crystal	symmetry	method	maximum e31,f [C/m²]
triclinic Al2 S1 Te3 Zn1	P1	ML-r2SCAN+rVV10 and r2SCAN	0.102
RbZn2InTe4	I-42m	ML-r2SCAN+rVV10 and r2SCAN	0.077
tetragonal Ca1 Cu2 Ge1 Se4	I-42m	ML-r2SCAN+rVV10 and r2SCAN	0.67
orthorhombic Cs2 Cu2 S1 Se1	Amm2	ML-r2SCAN+rVV10 and r2SCAN	0.094
rhombohedral Mg2 O1 Te1	R3m	ML-r2SCAN+rVV10 and r2SCAN	0.50
monoclinic Cr3 O9 Y1	Cc	ML-r2SCAN+U and HSE06	0.177
Ba2BeSi2O7	P-421m	ML-r2SCAN+U and HSE06	0.178
triclinic Ge4 Na22 S9	P1	ML-r2SCAN and HSE06	0.230
Zn3TeS2	Cc	ML-r2SCAN	0.041
cubic Be3 Cd1 Se4	P-43m	ML-r2SCAN	0.129
AgSbAl2Te4	I-4	ML-r2SCAN+rVV10 and r2SCAN	0.154
rhombohedral Ge2 Se6 Te1	R3	ML-r2SCAN+rVV10 and r2SCAN	0.45
triclinic F6 Ge2 Nb1	P1	ML-r2SCAN+U and HSE06	0.52
hexagonal Ba1 Ge3 O9 Pb1	P-6c2	ML-r2SCAN	0.088
CuBOS	Cc	ML-r2SCAN	0.57
BaSnGe3O9	P-6c2	ML-r2SCAN	0.071
rhombohedral Ba1 La2 O6 Zr1	R3	ML-r2SCAN	0.52
orthorhombic Ag4 As1 Li2 O8 V1	Cmc2_1	ML-r2SCAN	0.53
tetragonal Al1 In1 Mg1 O4	I-4	ML-r2SCAN	0.67
V2Te2O9	Cc	ML-r2SCAN	0.92
orthorhombic La1 Mg2 N4 Nb1	Pmn2_1	ML-r2SCAN	1.15
rhombohedral Sb2 Se6 Sr1	R3	ML-r2SCAN+rVV10 and r2SCAN	0.68
tetragonal Ga1 Mo1 O4	I4_1md	ML-PBEsol+U	0.88
monoclinic Ag2 Ga2 Mg2 Mo2 S11	Cm	ML-r2SCAN+rVV10 and r2SCAN	0.264
tetragonal Ag2 Mn1 S4 Si1	I-42m	ML-r2SCAN+rVV10 and PBEsol+U	0.38
Ag2Se5	Pna21	ML-r2SCAN+rVV10 and r2SCAN	0.239
Ca2TeS	R3m	ML-r2SCAN+rVV10 and r2SCAN	0.52
orthorhombic Cd3 Hg1 S8 Se4 Zn8	Cmc2_1	ML-r2SCAN+rVV10 and r2SCAN	0.298
rhombohedral Cu3 S1 Ta1 Te3	R3m	ML-r2SCAN+rVV10 and r2SCAN	0.143
rhombohedral P2 S6 Te1	R3	ML-r2SCAN+rVV10 and r2SCAN	1.31
tetragonal Ge1 S4 Sn1	I-4	ML-r2SCAN	0.237
tetragonal Li2 O8 P2 V1	P4bm	ML-r2SCAN+U and HSE06	0.343